Estimates, from a fitted model

Columns: ML-estimated bulk modulus [GPa]; ML-estimated melting point [K]; ML-estimated coefficient of linear thermal expansion [10⁻⁶/K]; ML-estimated atomic volume [Å³]; ML-estimated formation enthalpy [eV/atom]
Yb₃Mn₄ 51, 1200, 20, 21, -0.12
NCl₃ 6.8, 190, 37, 25, 0.09
tetragonal TbFeGa₃Ge [I4/mmm] 100, 1200, 14, 17.3, -0.48
Mo₃Pt₂O 320, 1800, 7.7, 13.9, -0.59
CaNi₂Ge₂ 90, 1400, 15, 16.6, -0.55
K₃S₅Co₂ 26, 1000, 23, 25, -0.92
Mg(GaH4)2 12, 330, 23, 13.7, 0.00
K₄CdBr₆ 15, 810, 36, 33, -1.80
cubic Ti₃N₄ [I4̄3d] 250, 2300, 9, 9.3, -1.55
Na₀.₇K₀.₃FeO₂ 71, 1400, 13, 14.1, -1.80
Na₅AlCdTe₅ 22, 980, 25, 31, -0.92
Tb₂Cr₃Si₄ 120, 1800, 12, 15.9, -0.60
Sc₆GaO₄ 140, 2200, 12, 13.9, -2.54
YSe₀.₀₆S₀.₉₄ 100, 2300, 13, 21, -2.28
Ta₃SiN 270, 2600, 7.0, 13.9, -0.83
cubic Co₂Se₃ [Ia3̄] 90, 1200, 13, 16.6, -0.36